Estimates for ideal, clean interfaces

Compound & Method & Remark & W$_{sep}$ [J/m^2] \\
\hline
CsCl-type HoRh (110)/α-GaF$_3$ (0001) & ML-r²SCAN+rVV10 & this method failed a lab check: work of separation & 2.82 \\
cubic HfW$_2$ (110)/monoclinic HfSe$_3$ (001) & ML-r²SCAN+rVV10 & this method failed a lab check: work of separation & 2.68 \\
hexagonal C (0001)/tetragonal Ba$_2$Nb$_5$O$_9$ (001) & ML-r²SCAN+rVV10 & - & 1.03 \\
tetragonal Nb$_4$N$_5$ (100)/tetragonal Ba$_2$Nb$_5$O$_9$ (001) & ML-r²SCAN+rVV10 & - & 1.76 \\
Fd-3m TiW(110) [bcc (110)] on P63/mmc Hf(10-10) & ML-r²SCAN+rVV10 & - & 4.09 \\
Fm-3m KF(100) on Cmcm Ta3N5(110) & ML-r²SCAN+rVV10 & - & 0.64 \\
AgMg (110)/Ti$_5$Si$_3$ (10−10) (Mn5Si3 structure) interface & ML-r²SCAN+rVV10 & this method has passed no lab check, and failed one on pairs that react & 2.21 \\
trigonal TiTe$_2$ (0001)/cubic LuS (100) & ML-r²SCAN+rVV10 & - & 0.98 \\
hexagonal C (0001)/cubic YB$_6$ (110) & ML-r²SCAN+rVV10 & - & 0.59 \\
cubic NaCl (100)/cubic K$_2$SnCl$_6$ (110) & ML-r²SCAN+rVV10 & - & 0.11 \\
tetragonal Ba$_2$CaWO$_6$ (001)/tetragonal Pb$_2$ZrTiO$_6$ (110) [perovskite (100)] & ML-r²SCAN+rVV10 & - & 2.83 \\
hexagonal La (0001)/hexagonal BN (0001) & ML-r²SCAN+rVV10 & this method failed a lab check: work of separation & 0.39 \\
anti-Ruddlesden-Popper Na$_4$OI$_2$ (001)/orthorhombic CsCuO (100) & ML-r²SCAN+rVV10 & - & 0.27 \\
I-4 ZnAl2Te4(100) on I4/mmm Rb2HgO2(001) & ML-r²SCAN+rVV10 & - & 0.2 \\
rhombohedral MgCO$_3$ (10-14)/trigonal MgCl$_2$ (0001) & ML-r²SCAN+rVV10 & - & 0.19 \\
monoclinic TaTe$_2$ (20-1)/rhombohedral Sb$_2$Te$_3$ (0001) & ML-r²SCAN+rVV10 & this method failed a lab check: work of separation & 0.29 \\
cubic Rb$_2$TeCl$_6$ (111)/orthorhombic TlF (001) & ML-r²SCAN+rVV10 & - & 0.25 \\
Pm-3m TaIr3(100) on P-3m1 Ba3MgNb2O9(01-11) & ML-r²SCAN+rVV10 & this method failed a lab check: work of separation & 3.47 \\
tetragonal Ta$_2$Ni (211)/antifluorite Ir$_2$P (100) & ML-r²SCAN+rVV10 & - & 6.82 \\
P-31c Ti6O(10-10) on I41/a HfGeO4(001) & ML-r²SCAN+rVV10 & this method failed a lab check: work of separation & 3.66 \\
P42/mnm SnO2(110) on R-3m MgCN2(01-12) & ML-r²SCAN+rVV10 & - & 0.67 \\
rubidium hexachloroplatinate (110) (Fm$\bar{3}$m)/chromium sulfide bromide (001) (Pmmn) & ML-r²SCAN+rVV10 & - & 0.2 \\
CuAu-type NbIr (101)/triclinic Mg$_2$V$_2$O$_7$ (001) & ML-r²SCAN+rVV10 & this method failed a lab check: work of separation & 1.66 \\
tetragonal Hf$_2$Si (001)/face-centered cubic Th (111) & ML-r²SCAN+rVV10 & - & 2.93 \\